These notes report only estimates from a machine-learned model of what the named methods would give, not calculations or measurements. Some random noise has been added.

For the interfacial work of separation for Ru(0001)/NbC(001) (rock salt structure) with O at 7.1 atoms per nm² between film and substrate (remark: this method has passed no lab check, and failed one on pairs that react), the estimated r2SCAN+rVV10 value is 1.6 J/m².
Method: estimated HSE06; property: neutral-state binding energy; structure: interstitial C and a single Bi atom replacing Ge on neighbouring sites in SiGe (F-43m); value: about 0.6 eV.
Here the segregation energy (dopant energy at the best interface site minus that inside the semiconductor) for a substitutional N atom at the buried interface of ScNi2Ga-covered Si(110) (remark: an idealized interface) is given by estimated r2SCAN as about -2.5 eV.
Entry for V5Si3 (relaxed from COD 1539602) on Ge(001) with a single Zn interstitial at the interface (remark: an idealized interface): estimated r2SCAN segregation energy (dopant energy at the best interface site minus that inside the semiconductor) = -2.1 eV.
Estimated HSE06 puts the association energy (energy released on pairing, with all species neutral) for a pair of adjacent defects in SiGe, ordered as zinc blende (the real alloy is random) comprising interstitial Mn and interstitial Ag at 0.8 eV.
In this work, the binding energy for In occupying one Ga site and a vacancy left by a missing P atom side by side in zinc-blende GaP (remark: all defects neutral) at the estimated HSE06 level is 0.93 eV.
Question: For La(111) on B-ended aluminium diboride-type ZrB2(0001) with an amount of P equivalent to 3/4 ML where the two meet (remark: this method has passed no lab check, and failed one on pairs that react), what is the work of separation (relaxed separated slabs minus the joined interface, per unit area, with the impurity on its preferred side) in estimated r2SCAN+rVV10? Answer: 2.67 J/m².
With estimated r2SCAN, the interfacial dopant segregation energy for Sb substituting for Si at the buried interface of Bi-covered Si(001) (remark: an idealized interface) is -1.16 eV.
Question: For a single Au interstitial at the interface between ScSi (CrB type) and Si(111) (remark: an idealized interface), what is the dopant segregation energy in estimated r2SCAN? Answer: -1.93 eV.
With estimated r2SCAN, the segregation energy (final minus initial energy as the dopant leaves the semiconductor interior for the best interface site) for a single Hf interstitial at the amorphous La0.9Ga0.1O1.5/SiGe(001) interface (remark: an idealized interface; a learned potential made the glass) is -6.86 eV.
Evaluating the pair stabilization energy (energy saved by combining two neutral defects into a neutral complex) for the defect formed when a monovacancy captures a single W interstitial in Si with estimated HSE06 gives about 2.9 eV.
The binding energy for substitutional O on the N site directly beside a single Hf interstitial in GaN (remark: all defects neutral), according to estimated HSE06, is 0.2 eV.
